Crystal  Symmetry  System  Theory  Remark  Result
ScZrRh2  Fm-3m, No. 225  (1 0 0) slab  ML-r2SCAN  -  work function 3.84 eV
β-Al0.75In0.25GaO3/β-(Al0.375Ga0.625)2O3 heterojunction (substrate: β-Al0.25In0.25Ga1.5O3(001))  -  -  an ML model of a dielectric-dependent hybrid+SOC  this method failed a lab check  hole barrier from the first layer into the second 0.01 eV
Hf3Co4B7Si  Fm-3m  (311) surface  ML-r2SCAN  -  surface energy 2.69 J/m²
Sr2AuGa3  P-6m2, No. 187  (11-22) slab  ML-RPBE  -  adsorption energy of S by RPBE -1.89 eV
Sr3Zr4In6Pd  R3m, No. 160  -  ML-r2SCAN  -  shear modulus 34.3 GPa
K2PdCl6(100) (Fm-3m)/ZnAl2S4(110) (Fd-3m) heterojunction  -  -  ML-r2SCAN+rVV10 with HSE06 band edges  -  valence offset (film less substrate) -0.62 eV
AgCu2NbTe4  P-1, No. 2  -  ML-r2SCAN  -  bulk modulus 24.1 GPa
amorphous SiO2/HfO2 with an oxide layer of 75% Sn and 25% Ho  -  -  ML-r2SCAN  a learned potential made the glass; this method failed a lab check; the HfO2 is largely crystalline  threshold shift -0.090 V